These calculated values have been blurred a little, so none is exact.

Based on approximate r²SCAN, the transition level above valence band (+2/+1) for a Mn(Ga)-V(Ga) pair in wurtzite gallium mononitride (P6₃mc) is estimated at about -0.18 eV.
Within the approximate HSE06 approximation, the transition level above valence band (+1/-1) for F(O) in hexagonal lanthanum sesquioxide takes the value about 4.9 eV.
Approximate r²SCAN predicts the transition level above valence band (0/-1) for O on F's site next to a vacancy of F in CaF2 (Fm-3m) to be 6.94 eV.
Approximate r²SCAN transition level above valence band (+5/+3) for a C(O)-Zn(Al) pair in sapphire (aluminum(III) oxide) (remark: C_O–Zn_Al(+5) may not be converged; C_O–Zn_Al(+3) has rearranged away from the named sites; the host may rearrange around C_O–Zn_Al(+5)): 0.69 eV.
The approximate HSE06 functional places the transition level above valence band (+2/+1) for an As(C)-Hᵢ pair in diamond (carbon) (remark: As_C–H_i(+2) is lower with its parts further apart) at 0.68 eV.
According to approximate HSE06, the transition level above valence band (+2/+1) for a Sn(Ga)-V(N) pair in wurtzite gallium mononitride (P6₃mc) equals about 2.77 eV.
With exchange and correlation described by approximate HSE06, the transition level above valence band (+1/0) for an As(Si)-Fᵢ pair in quartz (silicon(IV) oxide) (P3₂21) is -0.1 eV.
The approximate PBE0 prediction for the transition level above valence band (+2/0) of Li on Ga's site next to S on O's site in β-Ga2O3 (C2/m) is 2.62 eV.
For an Oᵢ-Oᵢ pair in beta-gallium sesquioxide, we find the approximate r²SCAN transition level above valence band (0/-2) to be about 1.85 eV.
The transition level above valence band (-1/-3) obtained with approximate PBE0 for an In(Hf)-Sr(Hf) pair in monoclinic hafnium(IV) oxide (P2₁/c) (remark: the host may rearrange around In_Hf–Sr_Hf(-1)) is 2.1 eV.
Property: transition level above valence band (+1/0); system: P on Si's site next to Zn on Si's site in diamond cubic Si (Fd-3m) (remark: at or just beyond a band edge in HSE06); approximate r²SCAN value: 0.0 eV.
Estimated transition level above valence band (+1/0) for Hf(Al) in theta-aluminum(III) oxide (approximate r²SCAN): about 4.75 eV.
Based on approximate HSE06, the transition level above valence band (0/-2) for a Nᵢ-Nᵢ pair in 4H-carborundum (P6₃mc) is estimated at 3.02 eV.
When a B(Si)-B(Si) pair in diamond cubic elemental silicon (Fd3̄m) is treated with approximate HSE06, the transition level above valence band (0/-2) is 0.04 eV.
For Mg(Sn) in rutile tin(IV) oxide (P4₂/mnm), we find the approximate PBE0 transition level above valence band (-1/-2) to be about 1.42 eV.
For a Si(Y)-V(Y) pair in cubic yttrium sesquioxide (Ia3̄) (remark: Si_Y–v_Y(+2) can rearrange into a lower defect; the host may rearrange around Si_Y–v_Y(+2); a lower state of Si_Y–v_Y(+2) may be missing; the host may rearrange around Si_Y–v_Y(+1)), the approximate HSE06 transition level above valence band (+2/+1) is 1.29 eV.
With the approximate r²SCAN functional, the transition level above valence band (+1/0) for Sb on Sn's site next to a vacancy of Sn in rutile SnO2 (P42/mnm) (remark: Sb_Sn–v_Sn(+1) can rearrange into a lower defect; the host may rearrange around Sb_Sn–v_Sn(+1); the host may rearrange around Sb_Sn–v_Sn(0); Sb_Sn–v_Sn can rearrange into a lower defect) works out to about 0.84 eV.
